Surrogate-model predictions

Calculations on Re(0001) on Bi2O3(010) (bismite structure) with ML-estimated r2SCAN+rVV10 (remark: this method failed a lab check: a work of adhesion's change between two substrates) yield a work of interfacial separation per unit area of 1.31 J/m².
With ML-estimated r2SCAN+rVV10, we obtain for the tetragonal Mo3B2(201)/rutile RuO2(100) interface an interface separation energy of 3.98 J/m².
With ML-estimated r2SCAN+rVV10, we obtain for the rutile-type TiO2(100)–K(110) interface (remark: this method failed a lab check: a work of adhesion's change between two substrates) a work of interfacial separation per unit area of 1.06 J/m².
With ML-estimated r2SCAN+rVV10, we obtain for the monoclinic ZrTe3(001)/bcc Cs(100) interface an interface separation energy of 1.02 J/m².
With ML-estimated r2SCAN+rVV10, we obtain for Pm-3m HfIr3(100) on F-43m GaP(110) (remark: this method failed a lab check: work of separation) an interface separation energy of 4.16 J/m².
Calculations on Fm-3m VH2(111) on Cmc21 WP2(021) with ML-estimated r2SCAN+rVV10 yield an interface separation energy of 1.54 J/m².
Calculations on the hexagonal Zr5Al3C(10-10)/cubic Rb2Se(110) interface with ML-estimated r2SCAN+rVV10 (remark: this method failed a lab check: work of separation) yield an interface separation energy of 0.95 J/m².
Calculations on the Al-terminated Ti2AlN(0001)–Rh(001) interface with ML-estimated r2SCAN+rVV10 (remark: this method has passed no lab check, and failed one on pairs that react) yield a work of interfacial separation per unit area of 5.55 J/m².
With ML-estimated r2SCAN+rVV10, we obtain for the fluorite-type PrH2(110)/cubic ErNiSb(110) interface (remark: this method failed a lab check: work of separation) an interface separation energy of 1.55 J/m².
With ML-estimated r2SCAN+rVV10, we obtain for the hexagonal LiO(10-12)/orthorhombic Ca2Sn(100) interface an interface separation energy of 2.67 J/m².
With ML-estimated r2SCAN+rVV10, we obtain for the hexagonal ZrNi3(10-10)/chalcopyrite MgGeP2(110) interface (remark: this method failed a lab check: work of separation) an interface separation energy of 3.09 J/m².
With ML-estimated r2SCAN+rVV10, we obtain for the D03 LaMg3(110)/SiC(110) [F-43m] interface (remark: this method failed a lab check: work of separation) an interface separation energy of 2.78 J/m².
Calculations on the hexagonal Ho(10-11)/orthorhombic AlInN2(110) [wurtzite (10-10)] interface with ML-estimated r2SCAN+rVV10 (remark: this method failed a lab check: work of separation) yield an interface separation energy of 2.97 J/m².
With ML-estimated r2SCAN+rVV10, we obtain for the hexagonal ZnO(0001)A/rhombohedral NaScO2(0001) interface an interface separation energy of 1.58 J/m².
Calculations on Pbcn V2C(010) on R-3m PtCoO2(01-12) with ML-estimated r2SCAN+rVV10 yield an interface separation energy of 3.66 J/m².
Calculations on the rhombohedral LiRhO2(0001)/columbite CaNb2O6(010) interface with ML-estimated r2SCAN+rVV10 yield an interface separation energy of 0.94 J/m².
With ML-estimated r2SCAN+rVV10, we obtain for the bcc Ta(100)/hexagonal TlInS2(0001) interface (remark: this method failed a lab check: work of separation) an interface separation energy of 0.85 J/m².
Calculations on the hexagonal Tc(0001)/B2 TbMg(110) interface with ML-estimated r2SCAN+rVV10 yield an interface separation energy of 3.22 J/m².
Calculations on the cubic TiIr3(110)/bcc Li(110) interface with ML-estimated r2SCAN+rVV10 yield an interface separation energy of 3.21 J/m².
Calculations on the hexagonal Ho(0001)/cubic TiW(110) [bcc (110)] interface with ML-estimated r2SCAN+rVV10 yield an interface separation energy of 3.31 J/m².
With ML-estimated r2SCAN+rVV10, we obtain for the fcc Rh(100)/rhombohedral KTbS2(10-14) interface (remark: this method failed a lab check: work of separation) an interface separation energy of 1.86 J/m².
With ML-estimated r2SCAN+rVV10, we obtain for P4/mmm MnIr(112) on I-42d AgAlS2(110) (remark: this method failed a lab check: work of separation) an interface separation energy of 2.04 J/m².
Calculations on Pnma P2O5(100) on R-3 SbI3(10-11) with ML-estimated r2SCAN+rVV10 yield an interface separation energy of 0.18 J/m².
With ML-estimated r2SCAN+rVV10, we obtain for the tetragonal Ti5Te4(100)/tetragonal Pd4Se(100) interface an interface separation energy of 2.01 J/m².